Please note that all values here are machine-learned estimates of the indicated method's results, not actual calculations or measurements. Some random noise has been added.

For the relaxed work of separation of the Sb(0001)/Mo-ended A15-type Mo3Si(001) junction incorporating 7.4 atoms/nm² of B (remark: this method has passed no lab check, and failed one on pairs that react), ML-predicted r2SCAN+rVV10 yields 1.7 J/m2.
Going by ML-predicted r2SCAN, the segregation energy (dopant energy at the best interface site minus that inside the semiconductor) for Zr at an interstitial site located at the Ge(001)/Os boundary (remark: an idealized interface) should be -3.7 eV.
With ML-predicted HSE06, the defect-pair binding energy for the Sb_As substitutional defect next to Bi occupying one Al site in AlAs (F-43m) (remark: all defects neutral) is 0.7 eV.
Method: ML-predicted r2SCAN; property: best-site segregation energy (interface minus semiconductor interior); structure: Pt3Ga on Si(001) with a single Cu interstitial at the interface (remark: an idealized interface); value: -1.8 eV.
The ML-predicted HSE06 data give the neutral complex binding energy for a single Sb atom replacing S in the first coordination shell of an extra Hf atom between lattice sites in MoS2 (P63/mmc) as 0.8 eV.
